Estimates for ideal, clean interfaces

## Fm-3m YSe(100) on Fm-3m NaI(100)
estimated r2SCAN+rVV10 results
remark: this method failed a lab check: work of separation
interfacial work of separation: 0.28 J m-2